Estimates, from a fitted model

For each compound: ML-estimated lattice thermal conductivity [W/(m K)]; ML-estimated volume modulus [GPa]; ML-estimated average volume per atom [Å³]; ML-estimated formation enthalpy per atom [eV per atom]; ML-estimated thermal conductivity [W/m·K]
K2V6O6: 11.4, 120, 12.05, -2.08, 4.49
Pb0.85Sn0.15Bi4Te7: 0.83, 36, 33.5, -0.21, 0.99
CaYbMn3Bi4: 1.39, 40, 26.7, -0.42, 1.87
In7Sb3P4: 8.9, 59, 28.9, -0.24, 6.6
Zn3Si0.23P0.77: 2.10, 70, 17.34, -0.14, 2.65
Ba5In2O6: 1.39, 57, 21.4, -2.48, 1.19
Cu0.01Bi2TeS1.4Se0.6: 0.66, 39, 28.9, -0.28, 0.60
Sr0.92Fe4Sb11.84Ga0.2: 1.56, 90, 22.6, -0.19, 1.73
WMoO5: 7.3, 120, 13.95, -2.09, 5.3
Ca2ZnSb2: 1.38, 43, 28.0, -0.86, 1.44
Ca14Sn3As12: 1.40, 49, 25.9, -1.13, 1.60
CaFe2Rh2: 6.5, 120, 16.34, -0.23, 25.4
Mn2Ga2S4.85Se0.15: 4.00, 50, 19.68, -0.98, 2.97
RuNiGa6: 1.80, 100, 16.46, -0.35, 6.0
LiTl2Br5: 0.312, 15, 30.7, -1.01, 0.394
BaBe2P2: 5.9, 66, 18.29, -0.85, 4.01